Estimates for ideal, clean interfaces

crystal	theory	remark	work of separation [J/m²]
Cu(111) on a ScB₂(112̄0) substrate	estimated r²SCAN+rVV10	-	3.51
TiO(201) on a Ba₂ZrO₄(001) substrate	estimated r²SCAN+rVV10	this method failed a lab check: work of separation	1.74
LaRhO₃(100) on a La₂Hf₂O₇(110) substrate	estimated r²SCAN+rVV10	-	1.42
MgH₂(110) on a Cs₂P₃(111) substrate	estimated r²SCAN+rVV10	-	0.4
Nb₃B₄(001) on an Al(111) substrate	estimated r²SCAN+rVV10	-	3.61
MgB₂(101̄1) on a Ti(101̄0) substrate	estimated r²SCAN+rVV10	-	3.94
Sc(0001) bonded to B-terminated ScB₂(112̄1)	estimated r²SCAN+rVV10	this method has passed no lab check, and failed one on pairs that react	4.67
Pnma HfSi(210) on R-3m KPrS2(0001)	estimated r²SCAN+rVV10	this method failed a lab check: work of separation	0.29
TaC(100) on a RbErS₂(101̄1) substrate	estimated r²SCAN+rVV10	this method failed a lab check: work of separation	0.58
V₂GaC(0001) on a Ca₂GeO₄(010) substrate	estimated r²SCAN+rVV10	this method failed a lab check: work of separation	1.49
Ti₃Se₄(101̄0) on a Nb₃B₄(101) substrate	estimated r²SCAN+rVV10	-	2.45
I-42d AgAlS2(103) on Fd-3m Ge(110)	estimated r²SCAN+rVV10	-	1.27
LaCd(100) on a Pt₃Si(111̄) substrate	estimated r²SCAN+rVV10	-	3.84
P4/mbm YB4(100) on P63/mmc Sm(0001)	estimated r²SCAN+rVV10	-	2.68
RbLuS₂(0001) on a BaO₂H₂(001) substrate	estimated r²SCAN+rVV10	-	0.49
Fe₃O₄(100) on a Ba₂Nb₅O₉(001) substrate	estimated r²SCAN+rVV10	-	2.04
Pnma Fe3C(110) on Pnma PtSi(101)	estimated r²SCAN+rVV10	-	3.02
W(110) bonded to Mg-terminated MgB₂(0001)	estimated r²SCAN+rVV10	this method has passed no lab check, and failed one on pairs that react	3.17
I4/mmm PbF4(001) on Ia-3 Sc2O3(100)	estimated r²SCAN+rVV10	-	1.62
P4/nmm ZrSiSe(001) on P-31m Ta2N(11-2-1)	estimated r²SCAN+rVV10	-	1.48
Fm-3m BaO(100) on P-6m2 GaSe(0001)	estimated r²SCAN+rVV10	-	0.31
Ag₂F(101̄0) on a PtCoO₂(011̄2) substrate	estimated r²SCAN+rVV10	-	1.54
CaO₂H₂(0001) on an InN(0001)A substrate	estimated r²SCAN+rVV10	-	0.59
Hf₅Ge₃(101̄1) on a GaAs(110) substrate	estimated r²SCAN+rVV10	this method failed a lab check: work of separation	2.03
Au(111) on a Pd₄Se(100) substrate	estimated r²SCAN+rVV10	-	2.96
TaAs(103) on a Nb₂Se(100) substrate	estimated r²SCAN+rVV10	-	1.61
WN(0001) on a TaIr₃(111) substrate	estimated r²SCAN+rVV10	-	7.44
Pm-3m BaMoO3(100) on P63/mmc CuAlO2(10-10)	estimated r²SCAN+rVV10	this method failed a lab check: work of separation	0.97
GdTaO₄(010) on an InS(010) substrate	estimated r²SCAN+rVV10	-	0.63
Fm-3m Ac(110) on P4/mmm Ba2Nb5O9(001)	estimated r²SCAN+rVV10	-	2.18
NaBr(100) on a La₂O₂S(0001) substrate	estimated r²SCAN+rVV10	-	0.32
MoP(101̄1) on an YSi(010) substrate	estimated r²SCAN+rVV10	-	3.08